Output of a DFT surrogate for possibly hypothetical materials (not simulated directly):

formula, space group, method, 633 nm reflectance [%]
Zn3Al, Pm-3n, ML-DFT (r2SCAN), 85.5
AgCu₄ZnO₈, P-1, ML-DFT (r2SCAN), 38.3
Sb₄AuUSe₂, P2₁/c, ML-DFT (r2SCAN), 52.7
ZrHfCo₁₇, P-4m2, ML-DFT (r2SCAN), 61.8
V₃HO, Pm-3m, ML-DFT (r2SCAN), 59.0
YPtAs, I41md, ML-DFT (r2SCAN), 44.4
InSn₂O₃, Immm, ML-r²SCAN+rVV10, 37.7
La₂HfPt₉, P4/mmm, ML-DFT (r2SCAN), 54.9
MoN₄, C2/c, ML-DFT (r2SCAN), 32.7
Hf₃Ge₂, P4₂/mnm, ML-DFT (r2SCAN), 46.8
KMgIn₂Te₄, Fmm2, ML-r²SCAN+rVV10, 24.5
Ba₃VBi₅, P6₃/mcm, ML-r²SCAN+rVV10, 47.0